{"compound": "BaCuTa", "space_group": "P-6m2", "method": "ML-r2SCAN+rVV10, from the Fermi surface", "mean plasma energy ħω_p [eV]": 3.4}
{"compound": "HfScY", "space_group": "Cmcm", "method": "ML-r²SCAN", "plasma frequency [eV]": 2.7}
{"compound": "Bi2Au2SrLi", "space_group": "P4", "method": "ML-r²SCAN", "plasma energy ħω_p (r2SCAN) [eV]": 3.2}
{"compound": "Ga7Pd2Y3", "space_group": "Cmmm", "method": "ML-r²SCAN", "plasma frequency [eV]": 4.4}
{"compound": "FeMn5Nb6", "space_group": "Immm", "method": "ML-r²SCAN", "plasma frequency [eV]": 4.3}
{"compound": "Sr2GaMo", "space_group": "P4mm", "method": "ML-r²SCAN", "plasma frequency [eV]": 2.8}
{"compound": "Ca4NbSb2Au3", "space_group": "P4/n", "method": "ML-r²SCAN", "plasma frequency [eV]": 2.0}
{"compound": "Pt3CoSc4", "space_group": "I4/mmm", "method": "ML-r²SCAN", "plasma frequency [eV]": 4.7}
{"compound": "Ga4Cu5Sr2", "space_group": "Fmmm", "method": "ML-r²SCAN", "plasma frequency [eV]": 4.1}
{"compound": "Al8Ir2V", "space_group": "C2/m", "method": "ML-r²SCAN", "plasma frequency [eV]": 2.6}
{"compound": "Pt2LaBa3O9", "space_group": "C2/c", "method": "ML-r²SCAN", "plasma frequency [eV]": 0.7}
{"compound": "ordered Hf6Al0.5Ga0.5Zn", "space_group": "C2", "method": "ML-r²SCAN", "plasma frequency [eV]": 2.6}
{"compound": "IrNiCaSi2", "space_group": "I-4m2", "method": "ML-r²SCAN", "plasma frequency [eV]": 4.3}
{"compound": "IrCu3Ti2", "space_group": "Cmmm", "method": "ML-r²SCAN", "plasma frequency [eV]": 3.1}
{"compound": "Nb2HC", "space_group": "P6_3/mmc", "method": "ML-r2SCAN, from the Fermi surface", "mean plasma energy ħω_p [eV]": 5.3}
{"compound": "Pd5Ni8Cu2Y", "space_group": "C2/m", "method": "ML-r²SCAN", "plasma frequency [eV]": 3.7}
{"compound": "RhLi2Ge", "space_group": "F-43m", "method": "ML-r²SCAN", "plasma frequency [eV]": 6.8}
{"compound": "Y6S5Se", "space_group": "C2/m", "method": "ML-r2SCAN+rVV10", "plasma frequency [eV]": 4.6}
{"compound": "γ-Zn11Rh2", "method": "ML-r²SCAN", "plasma frequency [eV]": 4.3}
{"compound": "AuPdSr2P2", "space_group": "P-6m2", "method": "ML-r²SCAN", "plasma frequency [eV]": 3.8}
{"compound": "CaY19Zn6Ga4", "space_group": "Immm", "method": "ML-r²SCAN", "plasma frequency [eV]": 1.3}
{"compound": "Co3CrAl3Mn9Sc3", "space_group": "I4_1md", "method": "ML-r²SCAN", "plasma frequency [eV]": 1.8}
{"compound": "Pd8CuSi2", "space_group": "C2/m", "method": "ML-r²SCAN", "plasma frequency [eV]": 4.6}
{"compound": "Mg2Ir3Si", "space_group": "R-3m", "method": "ML-r²SCAN", "plasma frequency [eV]": 3.8}